Learned estimates of DFT results for real and hypothetical materials.

Crystal; Space group; System; Theory; Ionisation energy [eV]
(101)-oriented tetragonal Al4AsP3 surface; I-42m; -; ML-r²SCAN; 5.67
CuO; C2/c; (100) surface; ML-r²SCAN; 5.29